{"formula": "S5I2O18", "sg": "Pbca", "case": "(111) surface", "xc": "ML-r2SCAN+rVV10", "surface energy [J/m²]": 0.26}
{"formula": "Na5SnP3 (010)", "sg": "P2_1/c, no. 14", "xc": "ML-r2SCAN+rVV10", "surface energy [J/m²]": 0.55}
{"formula": "La2CH", "sg": "R-3m", "case": "(10-14) surface", "xc": "ML-DFT-PBEsol", "surface energy [J/m²]": 0.63}
{"formula": "Tm2CuO4 (311)", "sg": "Cmce, no. 64", "xc": "ML-r2SCAN+U+rVV10", "surface energy [J/m²]": 1.55}
{"formula": "Mg12Al14O33 (100)", "sg": "I-4, no. 82", "xc": "ML-DFT-r2SCAN", "surface energy [J/m²]": 1.62}
{"formula": "Sr15In6Fe2Ge5 (101)", "sg": "I4/mcm, no. 140", "xc": "ML-DFT-r2SCAN", "surface energy [J/m²]": 0.63}
{"formula": "CaRuF6 (110)", "sg": "Fm-3m, no. 225", "xc": "ML-DFT-r2SCAN", "surface energy [J/m²]": 0.47}
{"formula": "Ag2ZnSnTe3Se", "sg": "Pbcm", "case": "(001) surface", "xc": "ML-DFT-r2SCAN", "surface energy [J/m²]": 0.22}